Properties predicted by machine learning for possibly hypothetical materials

| Compound | Space group | System | Method | Result |
|---|---|---|---|---|
| Cs3F6Mn | I4/mmm, #139 | 300 K | ML-r2SCAN+U | lattice contribution to thermal conductivity in the isotopically pure limit 0.76 W/mK |
| P2Rb4Se9 | C2/c, #15 | - | ML-r2SCAN+rVV10 | κL (avg., isotopically pure, 300 K, r2SCAN-BTE) 0.32 W/mK |
| As8S9 | P2/c, #13 | - | ML-r2SCAN+rVV10 | κL (avg., isotopically pure, 300 K, r2SCAN-BTE) 1.05 W/mK |
| S4Sb2Sr3Te2 | R-3m, #166 | temperature: 300 | ML-r²SCAN | κL (avg., isotopically pure, 300 K, r2SCAN-BTE) 1.67 W/mK |
| AsBaRb | F-43m, #216 | temperature: 300 | ML-r²SCAN | κL (avg., isotopically pure, 300 K, r2SCAN-BTE) 1.81 W/mK |
| Ba3Zn3(TeO6)(SbO4)2 | P321 | at 300 K | ML-r²SCAN | lattice contribution to thermal conductivity in the isotopically pure limit 1.71 W/mK |
| HfInS5Sb | Cm, #8 | temperature: 300 | ML-r2SCAN+rVV10 | κL (avg., isotopically pure, 300 K, r2SCAN-BTE) 1.60 W/mK |
| RhSSn | P2_1/c, #14 | - | ML-r²SCAN | κL (avg., isotopically pure, 300 K, r2SCAN-BTE) 14.8 W/mK |
| AsBa2SbSn | P2_1/m, #11 | 300 K | ML-r²SCAN | lattice contribution to thermal conductivity in the isotopically pure limit 1.12 W/mK |
| AgMg(CO3)2 | P-1 | at 300 K | ML-r²SCAN | lattice contribution to thermal conductivity in the isotopically pure limit 6.5 W/mK |
| PmScSiO5 | P-1 | at 300 K | ML-r²SCAN | lattice contribution to thermal conductivity in the isotopically pure limit 3.8 W/mK |
| HfO8Sn3 | Pmmm, #47 | temperature: 300 | ML-r²SCAN | κL (avg., isotopically pure, 300 K, r2SCAN-BTE) 34 W/mK |
| AsCd2N2PSn2 | P2_12_12_1, #19 | 300 K | ML-r2SCAN+rVV10 | lattice contribution to thermal conductivity in the isotopically pure limit 8.9 W/mK |
| BeCd4Mg8S16Zn3 | I-4m2, #119 | 300 K | ML-r²SCAN | lattice contribution to thermal conductivity in the isotopically pure limit 8.3 W/mK |
| HfNaO5P | C2/c, #15 | 300 K | ML-r²SCAN | lattice contribution to thermal conductivity in the isotopically pure limit 2.02 W/mK |
| SrGeTeO6 | P-31c | temperature: 300 | ML-r2SCAN+rVV10 | κL (avg., isotopically pure, 300 K, r2SCAN-BTE) 10.4 W/mK |
| ordered Sn0.25Ge0.5Si0.25 | I-42d, #122 | temperature: 300 | ML-r²SCAN | κL (avg., isotopically pure, 300 K, r2SCAN-BTE) 35 W/mK |
| Be2KP3Zn2 | P1, #1 | 300 K | ML-r2SCAN+rVV10 | lattice contribution to thermal conductivity in the isotopically pure limit 3.7 W/mK |
| ordered MgSn0.5Ge0.5Sb2 | Pbcm, #57 | - | ML-r²SCAN | κL (avg., isotopically pure, 300 K, r2SCAN-BTE) 3.3 W/mK |
| C3N6Sc2 | C2/m, #12 | 300 K | ML-r²SCAN | lattice contribution to thermal conductivity in the isotopically pure limit 9.3 W/mK |
| CaGa2Se4 | I-4 | at 300 K | ML-r2SCAN+rVV10 | lattice contribution to thermal conductivity in the isotopically pure limit 0.98 W/mK |
| C3H10N10O2 | P-1, #2 | 300 K | ML-r²SCAN | lattice contribution to thermal conductivity in the isotopically pure limit 2.27 W/mK |
| CuO2Rh | P6_3/mmc, #194 | - | ML-r²SCAN | κL (avg., isotopically pure, 300 K, r2SCAN-BTE) 93 W/mK |
| AsMgPSn | Cc, #9 | 300 K | ML-r²SCAN | lattice contribution to thermal conductivity in the isotopically pure limit 14.1 W/mK |